Estimates for ideal, clean interfaces

Y3Ge5(001) [Fdd2] on top of gallium arsenide (100) [F-43m] | ML-estimated r2SCAN+rVV10 (remark: this method failed a lab check: work of separation) | interface separation energy: 2.05 J m-2
yttrium hexaboride (110) [Pm-3m] on top of silver gallium sulfide (101) [I-42d] | ML-estimated r2SCAN+rVV10 (remark: this method failed a lab check: work of separation) | interface separation energy: 1.36 J m-2
P63/mmc NiAs(10-11) on Pbam Y4C5(100) | ML-estimated r2SCAN+rVV10 | interface separation energy: 2.14 J m-2
MnGa(001) [P4/mmm] on top of YCu5(10-10) [P6/mmm] | ML-estimated r2SCAN+rVV10 | interface separation energy: 3.09 J m-2
YCu5(10-10) [P6/mmm] on top of CsAgO(101) [I4/m] | ML-estimated r2SCAN+rVV10 (remark: this method failed a lab check: work of separation) | interface separation energy: 0.93 J m-2
ScNi2(100) [Fd-3m] on top of beryllium silicon nitride (010) [Pna2_1] | ML-estimated r2SCAN+rVV10 (remark: this method failed a lab check: work of separation) | interface separation energy: 3.08 J m-2
Hf2N2S(0001) [P-3m1] on top of boron phosphide (110) [F-43m] | ML-estimated r2SCAN+rVV10 | interface separation energy: 1.56 J m-2
Pm-3n Nb3Ge(111) on Pnma Pt3Ge2(001) | ML-estimated r2SCAN+rVV10 | interface separation energy: 3.51 J m-2